# Learned estimates of DFT results for possibly hypothetical materials

Calculations on tetragonal Y2Ni3IrPd4 (space group P-4m2) with ML-r²SCAN yield a free-carrier plasma frequency of 3.2 eV. Calculations on tetragonal Al2SnAs2 (space group I41md) with ML-r2SCAN+rVV10 yield a free-carrier plasma frequency of 2.0 eV. Calculations on orthorhombic Ca2In4Si3 (space group Cmce) with ML-r²SCAN yield a free-carrier plasma frequency of 3.8 eV. With ML-r²SCAN, we obtain for cubic HfMnCu6 (space group Fm-3m) a free-carrier plasma frequency of 3.9 eV. Calculations on monoclinic Pt2Cu4Zn (space group C2/m) with ML-r2SCAN, from the Fermi surface yield a mean intraband plasma frequency of 5.9 eV. Calculations on cubic Ti4MoNi3 (space group Im-3m) with ML-r²SCAN yield a free-carrier plasma frequency of 3.7 eV. Calculations on Al5As2PdS5 (space group Pmm2) with ML-r2SCAN, from the Fermi surface yield a mean intraband plasma frequency of 1.7 eV. With ML-r²SCAN, we obtain for tetragonal LaRh2NiB (space group P4/mmm) a free-carrier plasma frequency of 2.5 eV. Calculations on orthorhombic Ti4Zn3Sn (space group Pmmm) with ML-r²SCAN yield a free-carrier plasma frequency of 3.6 eV. With ML-r²SCAN, we obtain for Sr2Rh4Sb3As (space group P-4m2) a free-carrier plasma frequency of 3.8 eV. With ML-r²SCAN, we obtain for monoclinic Ba8AgGe2 (space group C2/m) a free-carrier plasma frequency of 1.2 eV. Calculations on rhombohedral Zr2HfPt9 (space group R-3) with ML-r²SCAN yield a free-carrier plasma frequency of 2.0 eV. With ML-r²SCAN, we obtain for Pt12CuZn3 (space group P4/mmm) a free-carrier plasma frequency of 5.4 eV. With ML-r2SCAN+rVV10, we obtain for tetragonal CoNi4Al5 (space group P4/mmm) a free-carrier plasma frequency of 5.8 eV. Calculations on CoPd2Cu (space group P-6m2) with ML-r²SCAN yield a free-carrier plasma frequency of 6.2 eV. Calculations on La2Au2GeP (space group P-6m2) with ML-r²SCAN yield a free-carrier plasma frequency of 2.6 eV.